Estimated by a model fitted to DFT

ML-r2SCAN+rVV10 gives the ZrRh3(100) [Pm-3m]/RuSe2(100) [Pa-3] interface (remark: this method failed a lab check: work of separation) a W_sep of 2.63 J/m^2.